{"compound": "amorphous La86Na14 oxide", "method": "ML-r²SCAN+rVV10", "remark": "a learned potential made the glass", "elastic modulus [GPa]": 69}
{"compound": "amorphous Y64Zr36 oxynitride with 30% N", "method": "ML-r²SCAN+rVV10", "remark": "a learned potential made the glass", "elastic modulus [GPa]": 118}
{"compound": "amorphous 78HfO2-9.9Ta2O5-12.1ZrO2 (mol%)", "method": "ML-r²SCAN+rVV10", "remark": "a learned potential made the glass", "elastic modulus [GPa]": 140}
{"compound": "a-Sb9Se45Te46", "method": "ML-r²SCAN+rVV10", "remark": "a learned potential made the glass", "elastic modulus [GPa]": 17.7}
{"compound": "amorphous 45.6GeO2-37.4SnO2-17P2O5 (mol%)", "method": "ML-r²SCAN+rVV10", "remark": "a learned potential made the glass", "elastic modulus [GPa]": 65}
{"compound": "amorphous 79.5ZrO2-20.5Nb2O5 (mol%)", "method": "ML-r²SCAN+rVV10", "remark": "a learned potential made the glass", "elastic modulus [GPa]": 118}
{"compound": "amorphous 42Al2O3-26.1B2O3-31.9TiO2 (mol%)", "method": "ML-r²SCAN+rVV10", "remark": "a learned potential made the glass", "elastic modulus [GPa]": 111}
{"compound": "amorphous 69.5Al2O3-30.5SrO (mol%)", "method": "ML-r²SCAN+rVV10", "remark": "a learned potential made the glass", "elastic modulus [GPa]": 113}
{"compound": "amorphous 62.8ZnO-16.3In2O3-20.9GeO2 (mol%)", "method": "ML-r²SCAN+rVV10", "remark": "a learned potential made the glass", "elastic modulus [GPa]": 93}
{"compound": "amorphous Fe71Co8B14Si7", "method": "ML-r2SCAN meta-GGA", "remark": "a learned potential made the glass; the modulus is about 15% above a fully relaxed glass's", "elastic modulus [GPa]": 167}
{"compound": "amorphous 48TiO2-40.2GeO2-11.7La2O3 (mol%)", "method": "ML-r²SCAN+rVV10", "remark": "a learned potential made the glass", "elastic modulus [GPa]": 88}
{"compound": "amorphous K58Si37Li5 oxide", "method": "ML-r²SCAN+rVV10", "remark": "a learned potential made the glass", "elastic modulus [GPa]": 34.4}
{"compound": "amorphous B59C41 at 2.099 g/cm³", "method": "ML-r²SCAN+rVV10", "remark": "a learned potential made the glass", "elastic modulus [GPa]": 244}
{"compound": "amorphous Si70Al16Ca14 oxynitride with 26% N", "method": "ML-r²SCAN+rVV10", "remark": "a learned potential made the glass", "elastic modulus [GPa]": 109}
{"compound": "amorphous Al65N24Sc11 oxide", "method": "ML-r²SCAN+rVV10", "remark": "a learned potential made the glass", "elastic modulus [GPa]": 138}
{"compound": "amorphous Hf49Zr26Sc25 oxynitride with 11% N", "method": "ML-r²SCAN+rVV10", "remark": "a learned potential made the glass", "elastic modulus [GPa]": 147}